ML estimates:

Crystal, Space group, Method, E_form [eV/atom]
tetragonal IrCuPt2La, I-4m2, ML-r²SCAN, -0.64
hexagonal AgAc3SiSe7, P6_3, ML-r2SCAN+rVV10, -1.72